Machine-learning estimates for possibly hypothetical materials (not first-principles results):

C11H21NO7 (space group P21) was studied in ML-r2SCAN+rVV10, where its m_e* equals 9.6 m0.